## sodium magnesium iron hydride Na2Mg2FeH8 [Pbam, orthorhombic]
ML-DFT-r2SCAN results
valence-band hole effective mass: 13.7 mₑ

## Ag2CdGeS4 [I-42m, tetragonal]
ML-DFT-r2SCAN results
valence-band hole effective mass: 0.99 mₑ